Calculated results with some random noise added

{"formula": "monoclinic HfO2", "case": "Mg on Hf's site next to W on Hf's site", "xc": "approximate HSE06", "neutral-state association energy [eV]": 4.88}